{"compound": "rhombohedral Tm31SbO48", "space_group": "R3", "system": "(0001) surface", "method": "ML-r2SCAN meta-GGA", "γ_surf [J/m2]": 1.21}
{"compound": "tetragonal MnO2 (manganese dioxide)", "space_group": "I4/m", "system": "(001) surface", "method": "ML-r²SCAN+U", "γ_surf [J/m2]": 1.08}